Calculated results with some random noise added

* HfO2 (Pca21), Au migration by the interstitial mechanism, polar orthorhombic, charge -1: approximate DFT-r2SCAN (remark: In r2SCAN a form with the displaced host atom further from the guest, or the host further rearranged, lies up to 0.1 eV below the lowest compact form) migration barrier along [0 0 1] 1.09 eV
* zinc-blende GaAs, defect pair of a missing Ga atom and a Te-on-As substitution: approximate DFT-HSE06 (remark: v_Ga can rearrange into a lower defect) binding energy (Fermi level at the conduction band minimum, positive if bound) 0.9 eV
* GaSb (F-43m), F migration by the interstitial mechanism, zinc-blende, charge -1: approximate DFT-HSE06 ΔEm for 3D migration 0.83 eV
* α-Al2O3 (R-3c), C on Al's site next to Hf on Al's site: approximate DFT-HSE06 (remark: C_Al–Hf_Al(0) has rearranged away from the named sites) binding energy (neutral defects, positive if bound) 3.74 eV
* SnO₂ (#136), La hopping between interstitial positions, rutile, charge state +3: approximate DFT-HSE06 (remark: The lowest form's or the saddle's largest moves, in the smaller cell and then in HSE06, add up to over 0.8 Å, so HSE06's value is less sure) ΔEm for 3D migration 2.29 eV
* ordered Hf₀.₅Zr₀.₅O₂ (#7), defect pair of a N-on-O substitution and a La-on-Zr substitution, an ordered alloy: approximate DFT-HSE06 (2+/+) CTL above the VBM 1.39 eV
* zircon-type HfSiO₄, defect pair of antisite Si on the Hf sublattice and a B-on-Si substitution: approximate DFT-HSE06 binding energy (B_Si⁻ + Si_Hf⁻ ⇌ (B_Si–Si_Hf)²⁻, positive if bound) 0.68 eV
* wurtzite GaN (P63mc), C on Ga's site next to a vacancy of Ga: approximate DFT-HSE06 (0/−) CTL above the VBM 1.69 eV
* 4H-SiC, defect pair of a N-on-C substitution and a N-on-C substitution: approximate DFT-HSE06 binding energy (neutral defects, positive if bound) 0.32 eV
* BN (#216), defect pair of a missing N atom and a Mg-on-B substitution: approximate DFT-HSE06 (0/−) CTL above the VBM 4.75 eV
* zinc-blende Si₀.₅Ge₀.₅ (#216), defect pair of F in an interstitial position and a missing Ge atom, an ordered alloy: approximate DFT-HSE06 (remark: v_Ge–F_i(+1) can rearrange into a lower defect; v_Ge–F_i can rearrange into a lower defect) (+/−) CTL above the VBM -0.25 eV
* InGaZnO₄ (#10), defect pair of a Sn-on-In substitution and a N-on-O substitution, an ordered alloy: approximate DFT-HSE06 binding energy (N_O⁰ + Sn_In⁺ ⇌ (N_O–Sn_In)⁺, positive if bound) -0.47 eV
* cubic diamond (C), defect pair of substitutional P and substitutional P: approximate DFT-HSE06 (remark: P_C–P_C(-2) has rearranged away from the named sites; the host may rearrange around P_C–P_C(-2)) binding energy (Fermi level at the conduction band minimum, positive if bound) 3.61 eV
* Si-I, substitutional Pt: approximate DFT-HSE06 (+/0) CTL above the VBM 0.25 eV
* ZrO₂ (#14), Al hopping between interstitial positions, monoclinic, charge state +3: approximate DFT-r2SCAN Em in the (1 0 0) plane 2.47 eV
* beta-Ga₂O₃, defect pair of a Ti-on-Ga substitution and a Be-on-Ga substitution: approximate DFT-HSE06 binding energy (Be_Ga⁻ + Ti_Ga⁺ ⇌ (Be_Ga–Ti_Ga)⁰, positive if bound) 0.26 eV